Crystal & Symmetry & System & Functional & Remark & Result \\
\hline
Ag3 Al1 Hf1 La1 & P4mm, No. 99 & - & ML-GGA-PBEsol & - & volume 20.6 A^3/atom \\
DyBi2BrO4 & P-1 & - & ML-r²SCAN shifted to the HSE06 gap & - & direct-transition absorption onset at α = 10 × 10⁴ cm⁻¹ 4.24 eV \\
ThSc2Ge4 & Immm & - & ML-r²SCAN & - & bulk modulus of elasticity 91 GPa \\
C6 Hf1 Si2 Ta8 Zr4 & I-42d, No. 122 & - & ML-r²SCAN & - & N(E$_F$) 0.391 per eV per atom \\
Cl1 K1 Mn3 Na2 O14 P4 & P-1, No. 2 & - & ML-r²SCAN+U & - & elastic tensor component C$_{44}$ 31.0 GPa \\
NbNiPt2 & Pmmn & - & ML-r²SCAN & - & hyperbolic bandwidth 0.000 eV \\
Au4 Ga4 Sr3 & Immm, No. 71 & - & ML-r²SCAN & - & imaginary relative permittivity (2nk) at 633 nm 12.1 \\
amorphous Ta$_{52}$Zr$_{42}$Al$_6$ & - & - & ML-r²SCAN & a learned potential made the glass & ⟨CN⟩ 12.5 \\
Cd3MnO4 & P63/mmc & - & ML-r²SCAN & - & FM stabilisation energy against the most favourable competing order -32 meV per magnetic atom \\
CsMnBi & P4/nmm & - & ML-r²SCAN & - & width of the magnon spectrum 60 meV \\
N1 P3 Sn2 Zn2 & C2, No. 5 & neutral zinc-site vacancy & ML-r²SCAN & - & net magnetic moment of the vacancy supercell relative to the pristine supercell 0.003 μ_B \\
Ca3 Cu4 La1 O8 & Pmc2$_1$, No. 26 & - & ML-r²SCAN & - & elastic tensor component C$_{13}$ 70 GPa \\
LiTa4V2N5O10 & Pm & - & ML-r²SCAN & - & largest site-resolved magnetic moment 1.11 μ_B \\
Sc6 Se6 Zn1 Zr3 & C2/m, No. 12 & - & ML-GGA-PBEsol & - & net magnetization 0.000 μ_B/atom \\
NiRu3P4 & Pm & - & ML-r²SCAN & - & elastic tensor component C$_{12}$ 145 GPa \\
YGeNbO6 & P42nm & - & ML-r²SCAN & - & maximum shear piezoelectric coefficient d 13.1 pC/N \\
Cu2 In1 Mg6 & C2/m, No. 12 & - & ML-r²SCAN & - & ⟨ε$_2$^inter⟩ (800–2500 nm) 64.8 \\
Al1 Ba1 In1 & P6$_3$/mmc, No. 194 & - & ML-r²SCAN & - & optical dielectric constant (real part, 633 nm) 0.8 \\
Ge1 Hf3 O12 Sr4 & P-1, No. 2 & - & ML-r²SCAN shifted to the HSE06 gap & - & birefringence Δn at long wavelengths 0.0085 \\
Ca1 Li1 Ni5 P2 & P4/mmm, No. 123 & - & ML-r²SCAN & - & unscreened Drude plasma frequency ħω_p 3.50 eV \\
Ru(0001) on MgF2(100) (rutile structure) & - & - & ML-r²SCAN+rVV10 & this method failed a lab check & equilibrium contact angle 148 ° \\
Al1 Ga1 Nb4 & P4/mcc, No. 124 & - & ML-r²SCAN & - & ⟨ε$_2$^inter⟩ (800–2500 nm) 35.7 \\
Ba3 Ca1 Ir1 O6 & R-3c, No. 167 & - & ML-r²SCAN & - & Poisson's ratio σ 0.299 \\
ScOCl & Pmmn & at 300 K & ML-r²SCAN+rVV10 & - & volumetric specific heat at constant volume 1.85 MJ/(m³ K) \\
Cs12 Fe1 Np1 O34 Pt10 & R32, No. 155 & - & ML-PBEsol+U & - & ε$_{ion}$ 5.1 \\
Ag3 Ca2 Sc1 & P4/mmm, No. 123 & - & ML-r²SCAN & - & VLT (10 nm film) 48.7 % \\
roterbärite (BiCuPdSe$_3$) & - & antisite palladium on the copper sublattice, at the chemical potential limit most favorable to the defect & ML-r²SCAN with HSE06 band edges & further charges may be stable & defect formation energy at the valence band maximum (q = +2) 0.72 eV \\
Li1 N3 O1 Y2 Zr1 & R3m, No. 160 & - & ML-r²SCAN + SOC & - & r²SCAN energy gap with spin-orbit interaction 1.73 eV \\
Ba1 Cd1 Mg1 Sb2 & Pm, No. 6 & - & ML-r²SCAN+rVV10 & - & pressure coefficient of the band gap dE_g/dP -35 meV/GPa \\
Ca2 O5 Te1 & P2$_1$/c, No. 14 & - & ML-r²SCAN & - & r2SCAN band gap without spin-orbit coupling 3.42 eV \\
Zr2MnRh9 & P4/mmm & - & ML-r²SCAN & - & transport spin polarization P$_t$ -5 % \\
In4 N11 Sb1 Sc5 Ti4 & R3m, No. 160 & - & ML-r²SCAN+rVV10 & - & volume 13.0 A^3/atom \\